Rough figures, taken from calculations and perturbed at random

Compound  Symmetry  Case  Theory  Remark  Binding energy (energy released on pairing) for Lu_Hf⁺ + Mg_Hf⁺ ⇌ (Lu_Hf-Mg_Hf)²⁺ [eV]
monoclinic hafnium dioxide  P2₁/c, monoclinic  magnesium–lutetium complex (Mg_Hf–Lu_Hf)  approximate HSE06  the host may rearrange around Lu_Hf–Mg_Hf(+2); the host may rearrange around Mg_Hf(+1)  0.24